Compound  Symmetry  System  Theory  Remark  Result
La2Zn28NiAu36  R-3m  -  ML-DFT (PBEsol)  -  ρ(300 K) 25.0 μΩ-cm
MgZn2O3  Cmc21  neutral O vacancy, O-rich  ML-r2SCAN meta-GGA  -  formation enthalpy 4.65 eV
Ca2PtIn  P4/mmm  -  ML-r2SCAN meta-GGA  -  rigidity modulus 24.2 GPa
Sr2TaGa4O9  P4/mmm, tetragonal  -  ML-r2SCAN meta-GGA  -  incompressibility 131 GPa
TiMn2MoPd2  P3m1, trigonal  -  ML-r2SCAN meta-GGA  -  rigidity modulus 58 GPa
cubic Nb(100) grown on tetragonal Ba4As2O(001), lattice match 3  -  -  ML-r2SCAN+rVV10  this method failed a lab check  interfacial work of separation 1.23 J/m²
Ca12MnV7O32  R-3, rhombohedral  evaluated at temperature T = 300 K  ML-r2SCAN meta-GGA  -  lattice contribution to thermal conductivity in the isotopically pure limit 1.40 W/(m K)
cubic LiH(100)/rhombohedral MgPSe3(0001) interface  -  -  ML-r2SCAN+rVV10 with HSE06 band edges  -  valence band offset E_v(LiH) − E_v(MgPSe3) 1.61 eV
LaLiF4  Cmc21, orthorhombic  -  ML-r2SCAN meta-GGA  -  static ε_r 12.7
LaMnRuO5  Pbam, orthorhombic  (111) surface plane  ML-r2SCAN+U  -  surface energy 1.20 J/m²
amorphous carbon-tellurium (32 at.% C and 68 at.% Te, 2.569 g/cm3)  -  -  ML-r2SCAN meta-GGA  a learned potential made the glass  static relative permittivity ε_r 23.3
2L-PdPS  -  -  ML-r2SCAN+rVV10  this method failed a lab check  work of adhesion 0.440 J/m²